Surrogate-model predictions

With ML-predicted r²SCAN+rVV10, we obtain for I4/mmm Pt2Si(101) on P63/m Ti3Se4(10-10) a work of interfacial separation of 1.7 J/m^2.

Calculations on ZrO2(111) (Fm-3m)/TbVO4(100) (I4_1/amd) with ML-predicted r²SCAN+rVV10 yield a work of interfacial separation of 1.28 J/m^2.

Calculations on Tc(0001) (P6_3/mmc)/NdPdBi(110) (F-43m) with ML-predicted r²SCAN+rVV10 (remark: this method failed a lab check: work of separation) yield a work of interfacial separation of 2.76 J/m^2.

With ML-predicted r²SCAN+rVV10, we obtain for F-43m GaP(111)B on R-3m NaHoS2(0001) a work of interfacial separation of 0.87 J/m^2.

With ML-predicted r²SCAN+rVV10, we obtain for Pd(100) (Fm-3m)/LuS(100) (Fm-3m) a work of interfacial separation of 3.66 J/m^2.

Calculations on MoSi2(001) (I4/mmm)/V(110) (Im-3m) with ML-predicted r²SCAN+rVV10 yield a work of interfacial separation of 4.71 J/m^2.

With ML-predicted r²SCAN+rVV10, we obtain for Y2Ge2O7(001) (P4_32_12)/AgInO2(01-12) (R-3m) a work of interfacial separation of 1.13 J/m^2.

With ML-predicted r²SCAN+rVV10, we obtain for KTaO3(110) (Pm-3m)/Ga2O3(100) (C2/m) a work of interfacial separation of 0.78 J/m^2.

With ML-predicted r²SCAN+rVV10, we obtain for Cu(111) on WO3(−101) (monoclinic tungsten trioxide structure) (remark: this method failed a lab check: a work of adhesion's change between two substrates) a work of separation (WoS) of 0.81 J/m^2.

With ML-predicted r²SCAN+rVV10, we obtain for NiGe(001) (Pnma)/IrF3(10-14) (R-3c) (remark: this method failed a lab check: work of separation) a work of interfacial separation of 2.64 J/m^2.

With ML-predicted r²SCAN+rVV10, we obtain for FePt(101) (P4/mmm)/CoGe2(110) (Cmce) a work of interfacial separation of 3.1 J/m^2.

Calculations on YbHg(100) (Pm-3m)/TiC(100) (Fm-3m) with ML-predicted r²SCAN+rVV10 yield a work of interfacial separation of 2.14 J/m^2.

With ML-predicted r²SCAN+rVV10, we obtain for SrPd2(100) (Fd-3m)/Ba2ZrS4(001) (I4/mmm) (remark: this method failed a lab check: work of separation) a work of interfacial separation of 1.16 J/m^2.

Calculations on NiAl(110) on Na2O(110) (antifluorite type) with ML-predicted r²SCAN+rVV10 (remark: this method failed a lab check: a work of adhesion's change between two substrates) yield a work of separation (WoS) of 1.36 J/m^2.

With ML-predicted r²SCAN+rVV10, we obtain for Pt3Si(110) (C2/m)/Ru(10-11) (P6_3/mmc) a work of interfacial separation of 4.61 J/m^2.

With ML-predicted r²SCAN+rVV10, we obtain for Pm-3n Mo3Ga(100) on Pm-3m RuAl(100) a work of interfacial separation of 5.93 J/m^2.